Properties predicted by machine learning for materials that may not exist.

With ML-HSE06 + spin-orbit coupling, we obtain for the InSb0.0625As0.9375–In0.3125Al0.625Ga0.0625Sb heterointerface, strained to GaAs0.5Sb0.5 (001) (remark: this method failed a lab check) an electron barrier from the first layer into the second of 1.03 eV.